Estimated by a model fitted to DFT

Within surrogate r²SCAN+rVV10, Sn(100) on IrO2(110) (rutile structure) (remark: this method has passed no lab check, and failed one on pairs that react) is found to have a W_sep of 2.16 J m-2. R-3m RbLuSe2(0001) on F-43m AlAs(111)B was studied in surrogate r²SCAN+rVV10, where its W_sep equals 0.61 J m-2. the P6/mmm TiB2(0001)/R-3m TlSbTe2(0001) interface was studied in surrogate r²SCAN+rVV10 (remark: this method failed a lab check: work of separation), where its W_sep equals 2.03 J m-2. the P6/mmm NdGa2(0001)/I-42m Cu2CdSiTe4(110) interface was studied in surrogate r²SCAN+rVV10 (remark: this method failed a lab check: work of separation), where its W_sep equals 1.94 J m-2. Within surrogate r²SCAN+rVV10, the P6_3/mmc La(0001)/P-4m2 InGaP2(112) [zincblende (110)] interface (remark: this method failed a lab check: work of separation) is found to have a W_sep of 2.29 J m-2. P63/mmc Co(0001) on Pnma PtGe(101) was studied in surrogate r²SCAN+rVV10, where its W_sep equals 3.29 J m-2. the Pm-3m YMg(100)/P4/nmm Ta2Se(001) interface was studied in surrogate r²SCAN+rVV10, where its W_sep equals 1.68 J m-2. Within surrogate r²SCAN+rVV10, the P-3m1 Ta2C(01-11)/P4_2/nmc HfO2(101) interface (remark: this method failed a lab check: work of separation) is found to have a W_sep of 1.83 J m-2. Within surrogate r²SCAN+rVV10, a CuZn(110) coating on Ta2O5(110) (B-type pentoxide type) (remark: this method failed a lab check: a work of adhesion's change between two substrates) is found to have a W_sep of 0.93 J m-2. Within surrogate r²SCAN+rVV10, the P6/mmm TaB2(0001)/R-3m Bi(0001) interface is found to have a W_sep of 1.55 J m-2. Within surrogate r²SCAN+rVV10, the P6_3/mmc ZrNi3(10-10)/I4/mmm SrGa4(101) interface is found to have a W_sep of 3.08 J m-2. the P6_3/mmc Be(0001)/Fm-3m Rb2SnCl6(111) interface was studied in surrogate r²SCAN+rVV10 (remark: this method failed a lab check: work of separation), where its W_sep equals 0.2 J m-2.